Surrogate-model predictions.

ML-DFT-r2SCAN run on Zn15Sc3B2N15 in P4/m, tetragonal, (210) facet finished: surface energy = 1.13 J/m2
ML-DFT-r2SCAN run on TmRh2B2C in I4/mmm finished: shear modulus = 54 GPa
ML-r2SCAN+rVV10 run on aluminum hafnium lanthanum silicon oxide glass (Al0.61Hf0.2La0.14Si0.05O1.625) (remark: a learned potential made the glass) finished: Young's modulus = 127 GPa
an ML model of the study of a defect (r2SCAN, against HSE06's band edges) run on TiMgO3 in R3c, rhombohedral, point defect C_i (remark: further charges may be stable) finished: defect's formation energy in mid-gap, under the growth that favours it = 2.20 eV
ML-r2SCAN+rVV10 run on film of orthorhombic BaCO3(001) on orthorhombic Pb2OClF(001) (remark: this method failed a lab check) finished: work of separation = 0.47 J/m²
ML-DFT-r2SCAN run on CaMnGa in C2/m finished: plasma frequency = 2.48 eV
ML-HSE06 + spin-orbit coupling run on Zn0.8125Cd0.1875S0.75Se0.25/In0.4375Al0.1875Ga0.375As heterostructure, pseudomorphic on GaSb(001) (remark: this method failed a lab check) finished: electron barrier from the first layer into the second = -0.27 eV
ML-r2SCAN+rVV10 run on HgCoSBr bilayer (remark: this method failed a lab check) finished: work of separation = 0.292 J/m²
ML-r2SCANh run on OsRhSrO6 in P312, trigonal (remark: without LO-TO splitting) finished: top optical phonon = 755 cm-1
ML-DFT-r2SCAN run on La2S3 in C2/m, monoclinic, (13-2) facet finished: ionization energy = 5.70 eV
ML-r2SCAN+U run on Cu7CdMg2O10 in R3m, rhombohedral finished: mean electron mass = 1.90 m_e
ML-DFT-r2SCAN run on GaRhTiMg in F-43m, cubic, (111) facet, from the bulk band edges finished: ionization energy = 3.64 eV